RbZn(HSeO3)2I (P2/c) by ML-r²SCAN → vibrational free energy (200 K) 74 meV/atom
cadmium metatantalate (C2/m) by ML-r²SCAN → vibrational free energy (200 K) 54 meV/atom
Na2MgO2 (P2_1/c) by ML-r²SCAN → vibrational free energy (200 K) 44 meV/atom
SrZnIn4 (Cmcm) by ML-r²SCAN → vibrational free energy (200 K) -26 meV/atom
Na3GdV2O8 (P-1) by ML-r²SCAN → vibrational free energy (200 K) 50 meV/atom
zirconium trialuminide (Pm-3m) by ML-r²SCAN → vibrational free energy (200 K) 31 meV/atom
Ni2CrZn (Fm-3m) by ML-r²SCAN → vibrational free energy (200 K) 14 meV/atom
Fe2Sb (P4/nmm) by ML-r²SCAN → vibrational free energy (200 K) 6 meV/atom
Co2B2O5 (P-1) by ML-r²SCAN+U → vibrational free energy (200 K) 91 meV/atom
Hf5AlSn2 (I4/mcm) by ML-r²SCAN → vibrational free energy (200 K) -3 meV/atom
KNaTiSb2S6 (P-1) by ML-r²SCAN+rVV10 → vibrational free energy (200 K) 8 meV/atom
ordered Mg0.25Cd0.75Se (P4/mmm) by ML-r²SCAN → vibrational free energy (200 K) -14 meV/atom
Ba2ZnN2 (I4/mmm) by ML-r²SCAN → vibrational free energy (200 K) 12 meV/atom
ReIr3 (P6_3/mmc) by ML-r²SCAN → vibrational free energy (200 K) 5 meV/atom
WCu3 (P63/mmc) by ML-r²SCAN → vibrational free energy (200 K) 10 meV/atom
TaNb2 (Fd-3m) by ML-r²SCAN → vibrational free energy (200 K) 1 meV/atom
Cd2SrFe2O6 (I4/mmm) by ML-r²SCAN+U → vibrational free energy (200 K) 39 meV/atom
Ag6SiO4(TeO4) (I41/amd) by ML-r²SCAN → vibrational free energy (200 K) 35 meV/atom
Cu3In7 (Im-3m) by ML-r²SCAN → vibrational free energy (200 K) -20 meV/atom
Hf6Co23 (Fm-3m) by ML-r²SCAN → vibrational free energy (200 K) 17 meV/atom
MgCuF4 (I4/mcm) by ML-r²SCAN → vibrational free energy (200 K) 44 meV/atom
NiCu2Zn (P4/mmm) by ML-r²SCAN → vibrational free energy (200 K) 14 meV/atom
Ag2ZrS3 (Cmce) by ML-r²SCAN → vibrational free energy (200 K) 1 meV/atom
ZnAl4O7 (C2/c) by ML-r²SCAN → vibrational free energy (200 K) 80 meV/atom
C10H8MnN6O4S2 (P-1) by ML-r²SCAN+rVV10 → vibrational free energy (200 K) 164 meV/atom
Ba2PdO5 (Cm) by ML-r²SCAN+rVV10 → vibrational free energy (200 K) 35 meV/atom
FeIr7 (Fm-3m) by ML-r²SCAN → vibrational free energy (200 K) 4 meV/atom
BiErO3 (Pnma) by ML-r²SCAN → vibrational free energy (200 K) 30 meV/atom
La2SeSCl2 (P4mm) by ML-r²SCAN → vibrational free energy (200 K) 3 meV/atom
AgCrSnSe2S2 (Imm2) by ML-r²SCAN+rVV10 → vibrational free energy (200 K) 9 meV/atom
holmium oxide chloride (P4/nmm) by ML-r²SCAN+U → vibrational free energy (200 K) 29 meV/atom
K4Pr2Se2S5 (P2) by ML-r²SCAN → vibrational free energy (200 K) 0 meV/atom